compound, symmetry, functional, interband ε_2 at 1 eV
orthorhombic Ga5NiRu2, "Pbam, No. 55", ML-r2SCAN, 26.9
hexagonal AlCd6Gd4Sn3Zn2, "P63/mmc, No. 194", ML-r2SCAN, 32.4
hexagonal Sc2Ti3W, "P63/mmc, No. 194", ML-r2SCAN, 38.9
In4Cu2BiIr2, P312, ML-r2SCAN, 35.2
orthorhombic GeNb3O, "Cmcm, No. 63", ML-r2SCAN, 42.7
monoclinic Ag4In2V, "P21/m, No. 11", ML-r2SCAN, 50.3
tetragonal AsBaZn5, "P4/mmm, No. 123", ML-r2SCAN, 27.7
orthorhombic Ni6Ti5Zn, "Immm, No. 71", ML-r2SCAN, 30.7